# Surrogate-model predictions for known or invented materials (not calculations)

Within ML-DFT (r2SCAN), MoS$_{7}$F$_{48}$ (space group Im-3m) is found to have a hole mass of 25.3 m_e.

Ca$_{3}$SbP (space group C2/m) was studied in ML-r²SCAN+rVV10, where its hole mass equals 0.57 m_e.